Estimated by a model fitted to DFT

Q: What does surrogate HSE06 give for the nearest-neighbour configuration of K on the In sublattice and the F-on-O substitution in InGaZnO4 (space group P2/m) (an ordered alloy)?
A: The energy released by the reaction F_O(+1) + K_In(0) → F_O–K_In(+1) is 0.71 eV.

Q: What does ML-HSE06 give for interstitial O beside Sr substituting for Al in wurtzite AlN?
A: The binding energy when E_F lies at the valence band's top is 0.77 eV.

Task: estimate the estimated HSE06 result for the 1NN complex of C on the Si sublattice with a single C atom replacing Si in β-Si3N4.
Answer: binding energy (positive if they attract) (C_Si(+1) + C_Si(+1) → C_Si–C_Si(+2)) 0.97 eV

Q: What does ML-predicted HSE06 give for a complex of a C_O substitution and Ti replacing a Zr atom in Hf0.5Zr0.5O2 in hafnia's polar orthorhombic form, with Hf and Zr in alternate (001) planes?
A: The binding energy (attraction positive) for C_O(-2) + Ti_Zr(0) → C_O–Ti_Zr(-2) is 0.66 eV.

Task: estimate the ML-predicted HSE06 result for a nearest-neighbor pair of Si at an O site and I in place of one O atom in α-Al2O3.
Answer: binding energy of the complex formed via I_O(+1) + Si_O(-2) → I_O–Si_O(-1) 1.89 eV

Q: What does ML-HSE06 give for Lu substituting for Ge and one As atom in place of a host Ge atom on neighbouring sites in argutite (GeO2)?
A: The binding energy for As_Ge(+1) + Lu_Ge(-1) → As_Ge–Lu_Ge(0) is 0.61 eV.

Task: estimate the ML-HSE06 result for B on In's site next to N on O's site in c-In2O3.
Answer: stabilization energy of the pair in B_In(0) + N_O(+2) → B_In–N_O(+2) 1.78 eV

Task: estimate the ML-HSE06 result for substitutional Y on the Ti site with one K atom in place of a host Ti atom as its nearest neighbour in rutile TiO2.
Answer: charge-neutral pair binding energy 0.49 eV

Q: What does ML-HSE06 give for substitutional Sr on the Si site as a nearest neighbour of B on the Si sublattice in 3C-SiC (space group F-43m)?
A: The binding energy associated with B_Si(-1) + Sr_Si(0) → B_Si–Sr_Si(-1) is 1.15 eV.

Q: What does ML-HSE06 give for the Li_Ca-P_Ca pair in fluorite CaF2?
A: The charge-conserving binding energy for Li_Ca(-1) + P_Ca(+3) → Li_Ca–P_Ca(+2) is 1.58 eV.

Task: estimate the ML-predicted HSE06 result for P on N's site next to interstitial C in hexagonal GaN.
Answer: binding energy evaluated at mid-gap 0.44 eV

Task: estimate the estimated HSE06 result for the O_i defect in the first coordination shell of the O_i defect in silicon.
Answer: binding energy at E_F = mid-gap 0.64 eV

Q: What does ML-HSE06 give for the Hf monovacancy immediately neighbouring substitutional Al on the Hf site in monoclinic HfO2?
A: The energy lowering upon pairing, Al_Hf(-1) + v_Hf(-4) → Al_Hf–v_Hf(-5) is -0.01 eV.

Task: estimate the ML-estimated HSE06 result for the 1NN complex of one P atom in place of a host N atom with one Na atom in place of a host Si atom in Si2N2O (space group Cmc21).
Answer: energy released by the reaction Na_Si(-1) + P_N(0) → Na_Si–P_N(-1) 2.46 eV

Q: What does ML-HSE06 give for the B-on-Ga substitution and S at a site normally held by P side by side in zinc-blende GaP (space group F-43m)?
A: The complex binding energy with E_F at mid-gap is -0.07 eV.

Task: estimate the ML-HSE06 result for Si substituting for Zr in the first coordination shell of the H interstitial in monoclinic ZrO2 (space group P21/c).
Answer: binding energy (attraction positive) for Si_Zr(0) + H_i(+1) → Si_Zr–H_i(+1) 0.7 eV

Q: What does ML-estimated HSE06 give for a vacancy on the O sublattice immediately neighbouring Sn occupying one La site in hexagonal La2O3 (space group P-3m1)?
A: The binding energy (positive if they attract) (Sn_La(-1) + v_O(+1) → Sn_La–v_O(0)) is 0.71 eV.

Task: estimate the ML-estimated HSE06 result for the Cu_Mo-Sc_Mo pair in 2H-MoS2 (space group P63/mmc).
Answer: binding energy (positive if they attract) (Cu_Mo(-1) + Sc_Mo(-2) → Cu_Mo–Sc_Mo(-3)) -0.07 eV

Task: estimate the ML-estimated HSE06 result for a complex of a Se atom occupying an O site and a F interstitial in β-Ga2O3.
Answer: binding energy (positive if they attract) (Se_O(+2) + F_i(+1) → Se_O–F_i(+3)) 2.04 eV

Q: What does surrogate HSE06 give for B in place of one In atom paired with an O interstitial in cubic InP (space group F-43m)?
A: The neutral complex dissociation energy is 0.45 eV.

Task: estimate the ML-HSE06 result for Sr substituting for Hf and C at a site normally held by O on neighbouring sites in zircon-type HfSiO4.
Answer: binding energy (positive if they attract) (C_O(+2) + Sr_Hf(-2) → C_O–Sr_Hf(0)) 2.2 eV

Q: What does ML-HSE06 give for the Ge_Al-Re_Al complex in rhombohedral LaAlO3?
A: The complex binding energy, Ge_Al(+1) + Re_Al(+3) → Ge_Al–Re_Al(+4) is -0.37 eV.

Q: What does ML-HSE06 give for the Al_Si-H_i complex in SiGe, ordered as zinc blende (the real alloy is random)?
A: The binding energy (positive if they attract) (between neutral defects) is 1.49 eV.

Task: estimate the estimated HSE06 result for a complex of substitutional manganese on the carbon sublattice and an oxygen interstitial in C (space group Fd-3m).
Answer: energy gain upon Mn_C(0) + O_i(-2) → Mn_C–O_i(-2) 2.64 eV

Q: What does ML-estimated HSE06 give for the 1NN complex of a single In atom replacing Zn with one Ca atom in place of a host Zn atom in wurtzite ZnO (space group P63mc)?
A: The binding energy (positive if they attract) (Fermi level at the valence band's top) is 0.01 eV.

Task: estimate the ML-predicted HSE06 result for an interstitial Ga atom and one Li atom in place of a host Ga atom on neighbouring sites in zinc-blende GaSb.
Answer: binding energy, neutral complex from neutral partners 2.25 eV

Task: estimate the ML-HSE06 result for a complex of a S atom occupying a N site and Sr in place of one B atom in BN (space group F-43m).
Answer: pair binding energy for a Fermi level at mid-gap 0.79 eV

Task: estimate the ML-estimated HSE06 result for Si occupying one B site and the Br_As substitutional defect on neighbouring sites in cubic BAs.
Answer: binding energy for Br_As(0) + Si_B(+1) → Br_As–Si_B(+1) 0.38 eV

Q: What does ML-HSE06 give for a nearest-neighbor pair of zinc in place of one yttrium atom and hafnium replacing an yttrium atom in cubic Y2O3?
A: The complex binding energy, Hf_Y(+1) + Zn_Y(-1) → Hf_Y–Zn_Y(0) is 0.5 eV.

Task: estimate the estimated HSE06 result for O on the As sublattice and one Cu atom in an interstitial position side by side in zinc-blende GaAs.
Answer: binding energy when E_F lies at mid-gap 0.47 eV

Q: What does ML-HSE06 give for a complex of B replacing a Si atom and a Na atom occupying a Si site in alpha-quartz SiO2 (space group P3221)?
A: The energy lowering upon pairing, B_Si(0) + Na_Si(0) → B_Si–Na_Si(0) is 2.49 eV.

Q: What does ML-predicted HSE06 give for In on Ge's site next to Na on Ge's site in diamond-cubic Ge (space group Fd-3m)?
A: The pair binding energy at total charge +1 is 1.12 eV.